## ThCuO3 (space group No. 20)
ML-r²SCAN + spin-orbit coupling results
r2SCAN+SOC band gap: 0.90 eV

## CH7F5O4Zr (space group P21)
ML-r²SCAN + spin-orbit coupling results
r2SCAN+SOC band gap: 6.00 eV

## C12H18BrN4O3Re (space group No. 2)
ML-r²SCAN + spin-orbit coupling results
r2SCAN+SOC band gap: 3.56 eV

## AcZnGeCl (space group R-3m)
ML-r²SCAN + spin-orbit coupling results
r2SCAN+SOC band gap: 0.39 eV

## CaMnSiS4 (space group I222)
ML-r²SCAN + spin-orbit coupling results
r2SCAN+SOC band gap: 2.26 eV

## Ba3MgO4 (space group Pm-3m)
ML-r²SCAN + spin-orbit coupling results
r2SCAN+SOC band gap: 1.82 eV

## YAg3Cl6 (space group No. 148)
ML-r²SCAN + spin-orbit coupling results
r2SCAN+SOC band gap: 3.22 eV

## InGeF5 (space group No. 14)
ML-r²SCAN + spin-orbit coupling results
r2SCAN+SOC band gap: 3.55 eV

## Ag2HgBr4 (space group No. 82)
ML-r²SCAN + spin-orbit coupling results
r2SCAN+SOC band gap: 1.25 eV

## KVO2(OH)2 (space group No. 43)
ML-r²SCAN + spin-orbit coupling results
r2SCAN+SOC band gap: 3.97 eV

## Rb2H2P2O7 (space group No. 15)
ML-r²SCAN + spin-orbit coupling results
r2SCAN+SOC band gap: 6.01 eV

## SrInTaO5 (space group C2/c)
ML-r²SCAN + spin-orbit coupling results
r2SCAN+SOC band gap: 3.36 eV

## La2AsPS4O2 (space group No. 5)
ML-r²SCAN + spin-orbit coupling results
r2SCAN+SOC band gap: 2.00 eV

## RbMnH3 (space group No. 194)
ML-r²SCAN + spin-orbit coupling results
r2SCAN+SOC band gap: 1.31 eV

## CdZnS2 (space group P21212)
ML-r²SCAN + spin-orbit coupling results
r2SCAN+SOC band gap: 1.93 eV

## C14H12Br2HgP2O4 (space group C2/c)
ML-r²SCAN + spin-orbit coupling results
r2SCAN+SOC band gap: 3.46 eV